{"formula": "ScGaP", "sg": "Pnma", "case": "(112) surface", "xc": "ML-LDA", "work function Φ [eV]": 4.2}
{"formula": "Cu4HgP3", "sg": "Amm2", "case": "(010) surface", "xc": "ML-r²SCAN+rVV10", "work function Φ [eV]": 5.0}